Calculated results with some random noise added

According to approximate HSE06, the (F_C–Vac_C) defect complex in 4H-SiC has an Eb (EF at the VBM, positive = bound) of -1.86 eV.

At the approximate HSE06 level, the (Al_Hf–Ba_Hf) defect complex in monoclinic HfO2 (remark: the host may rearrange around Al_Hf–Ba_Hf(-1); the host may rearrange around Ba_Hf(0)) shows an Eb (Al_Hf (q = -1) + Ba_Hf (q = 0) ⇌ (Al_Hf–Ba_Hf) (q = -1), positive = bound) of 2.18 eV.